Machine-learning estimates, not calculations

{"formula": "3C-SiC", "case": "S_Si-Zn_Si pair", "xc": "estimated HSE06", "complex binding energy for total charge +1 [eV]": 1.3}
{"formula": "HfO2", "sg": "Pca21", "case": "substitutional W on the Hf site directly beside a vacant Hf site", "xc": "surrogate HSE06", "pair binding energy at total charge -4 [eV]": 0.19}